Surrogate-model predictions

4H-SiC, interstitial cobalt (Co(i)) diffusion, q = +2 by estimated DFT-HSE06 -> migration barrier 2.47 eV
monoclinic HfO2 (No. 14), Ta(Hf)-Sc(Hf) associate by ML-predicted DFT-HSE06 (remark: shallow levels aren't counted) -> (-1/-2) CTL above the VBM 5.39 eV
α-Al2O3, F(i)-Te(O) associate by ML-DFT-HSE06 -> association energy (Te(O) (q = +3) + F(i) (q = +1) -> (Te(O)-F(i)) (q = +4), energy released on pairing) 1.92 eV